Values estimated by a neural network for materials that may not exist (not first-principles results)

Compound, Symmetry, Functional, Predicted band gap [eV]
AuCoCuSe3, P-3m1, ML-r²SCAN+rVV10, 0.0
CrGd2GeO8, I-4, ML-r2SCAN meta-GGA, 1.6
Al18Rb11Te2O6, P1, ML-r²SCAN+rVV10, 0.0
InCu6Te, P4/mmm, ML-r2SCAN meta-GGA, 0.0
Sr2TcO4, I4/mmm, ML-r2SCAN meta-GGA, 1.5
Ir17Sn3CoHf2Y2, I4/mmm, ML-r2SCAN meta-GGA, 0.0
Np8SnCr7Al7TlO48, C2, ML-r²SCAN+U, 0.4
Cd2Mg3Sr, P6/mmm, ML-r2SCAN meta-GGA, 0.0